However they are worded, all statements below give machine-learned estimates of the named method's results, not calculations or measurements. Some random noise has been added.

For the complex formed when an interstitial Mn atom joins a cluster of two Be substituted next to a vacancy in diamond cubic Si (Fd-3m), ML-HSE06 gives the incremental binding energy (separate cluster and interstitial minus the combined complex, all neutral) as about 2.3 eV.
When Ga on Sn's site next to interstitial H in rutile SnO2 (P42/mnm) is treated with ML-HSE06, the binding energy (positive if they attract) (between neutral defects) is 3.0 eV.
The ML-HSE06 value of the binding energy of the complex (neutral defects, > 0 is attractive) for the titanium interstitial complexed with the tungsten interstitial (Ti_i–W_i) in diamond cubic silicon is 1.1 eV.
Q: What is the ML-HSE06 binding energy (separated minus paired, all defects neutral) for the Br_Se substitutional defect next to one Na atom in place of a host Mo atom in 1L-MoSe₂? A: 2.2 eV.
At the ML-HSE06 level, the total neutral-cluster binding energy for a vacant site bordered by one S and two In in substitutional positions in diamond-cubic Ge (Fd-3m) is 4.0 eV.
Density functional theory with ML-r²SCAN puts the interfacial work of separation for Cu(111)/TiO2-terminated SrTiO₃(001) with Ti at 11.9 atoms per nm² between film and substrate (remark: not checked against measurements) at 3.0 J m-2.
At the ML-r²SCAN level, the energy of segregation (dopant at the optimal interface site minus dopant in the semiconductor) for In substituting for Si placed at the TiGe₂-on-Si(111) interface (remark: an idealized interface) is about -1.4 eV.
In the ML-HSE06 description of the (P_O + C_i) complex in quartz-type GeO2, the E_b (neutral defects, positive = bound) is 2.3 eV.
We consider the Fe–Pt complex (Fe_Ge–Pt_Ge) in zinc-blende SiGe (alloy in an ordered configuration), for which the ML-HSE06 association energy (neutral pair from neutral constituents, > 0 is attractive) is 0.27 eV.
For the Au₃Zn/Si(111) heterointerface hosting a substitutional Be atom (remark: an idealized interface), the ML-r²SCAN dopant segregation energy is -1.0 eV.
In ML-HSE06, the binding energy (positive if they attract) (between neutral defects) associated with Co on Si's site next to Sb on Si's site in zinc-blende SiGe (F-43m, an ordered alloy) is about 1.1 eV.
Entry for Pt(001)/Si₂N₂O(110) with a sheet density of 6.9e14 H atoms per cm² between film and substrate (remark: not checked against measurements): ML-r²SCAN relaxed separation work (lower of the values for leaving the impurity on the film or on the substrate) = 1.22 J m-2.
In the case of Cu₃Au(111) deposited over Mg at 1/2 monolayer coverage on IrO₂(101) (remark: this method has passed no lab check, and failed one on pairs that react), the work of separation (relaxed separated slabs minus the joined interface, per unit area, with the impurity on its preferred side) from ML-r²SCAN+rVV10 is about 1.43 J m-2.
